Estimated by a model fitted to DFT

[ML-predicted r2SCAN+rVV10] P-3m1 Sc2C(01-11) on Fd-3m Ge(100) (remark: this method failed a lab check: work of separation): W_sep = 1.96 J m⁻²
[ML-predicted r2SCAN+rVV10] P4/mmm MnPt(110)/I4/mmm Pa(101) interface: W_sep = 4.14 J m⁻²